A machine-learned model estimated all of the following values to approximate the stated functional; they are not calculations or measurements. Some random noise has been added.

For a single Sb2S2V defect in Si (Fd-3m), we find the estimated HSE06 full dissociation energy (cost of separating the cluster into a vacancy and individual dopants, all neutral) to be 8.7 eV.
For the pair binding energy of SiGe containing the Ni_i defect and substitutional Ca on the Si site as nearest neighbours (remark: all defects neutral), estimated HSE06 yields 2.0 eV.
Density functional theory with estimated HSE06 puts the neutral-state binding energy for a single Nb interstitial and the Ni-on-Si substitution in adjacent positions in the SiGe, ordered as zinc blende (the real alloy is random) lattice at about 2.00 eV.
Q: What is the estimated HSE06 trapping energy (energy released when the neutral cluster binds one more neutral interstitial) for the vacancy-centred AlV cluster in Ge with Mo at an interstitial site attached? A: 2.5 eV.
For W at a site normally held by Si paired with the Li-on-Si substitution at nearest-neighbour distance in SiGe, the pair dissociation energy (energy needed to split the neutral pair into isolated neutral defects) at the estimated HSE06 level of theory is about 0.87 eV.
The estimated HSE06 result for the pairwise binding energy of Bi on the Ge sublattice next to an interstitial B atom in Ge (remark: all defects neutral) is 0.3 eV.
Turning to the defect in Ge (Fd-3m) made by adding an extra Ti atom between lattice sites to a cluster of three Zn substituted next to a vacancy, the estimated HSE06 interstitial detachment energy (cost of moving the added interstitial far from the cluster, all species neutral) amounts to about 1.9 eV.
Applied to a single AsSn2V defect in Ge, estimated HSE06 gives the vacancy-dopant cluster binding energy (amount by which the neutral cluster lies below all its isolated neutral parts) as about 2.52 eV.
The estimated HSE06 pair stabilization energy (energy saved by combining two neutral defects into a neutral complex) for a complex of a single S interstitial and the Cl interstitial at nearest-neighbour separation in Si (Fd-3m) is 0.46 eV.
If estimated HSE06 is used for the Se_Si substitutional defect directly beside one Co atom in an interstitial position in Si (Fd-3m), the resulting neutral binding energy (referenced to the two isolated neutral defects, positive if pairing is favoured) is 0.63 eV.
Q: What is the estimated HSE06 binding energy (energy released when two neutral defects form a neutral pair) for interstitial Cu with one Ni atom in place of a host Si atom as its nearest neighbour in silicon? A: about 1.5 eV.
With the estimated HSE06 functional, the defect-defect binding energy for one N atom in an interstitial position directly beside Ag at a site normally held by Si in Si (remark: all defects neutral) works out to about 1.1 eV.
The estimated HSE06 data give the binding energy (cost of moving the two defects far apart, all species neutral) for Ta at an interstitial site paired with Sr at a site normally held by Ge at nearest-neighbour distance in SiGe as 2.0 eV.
